Within ML-r2SCAN, K6H2ClF3 (C2/m) is found to have a shear modulus of 13 GPa.